orthorhombic Mo<sub>3</sub>Rh<sub>3</sub>Pd<sub>2</sub> in Immm | ML-r²SCAN | plasma energy 5.2 eV
monoclinic MgPtAu<sub>4</sub> in C2/c | ML-r²SCAN | plasma energy 5.8 eV
tetragonal LaNi<sub>6</sub>Ga in P4/mmm | ML-r²SCAN | plasma energy 3.0 eV
Zr5Bi3Ru6O10 in I41md | ML-r²SCAN+rVV10 | plasma energy 3.0 eV
tetragonal LaAuAl<sub>5</sub> in P4/mmm | ML-r²SCAN | plasma energy 5.1 eV
monoclinic Sc<sub>4</sub>PtIn in P2<sub>1</sub>/m | ML-r²SCAN | plasma energy 1.9 eV
ReFeNi2 in C2/m | ML-r²SCAN | plasma energy 3.6 eV
tetragonal Ti<sub>3</sub>Ir<sub>3</sub>Al<sub>2</sub> in P4/mmm | ML-r²SCAN | plasma energy 3.1 eV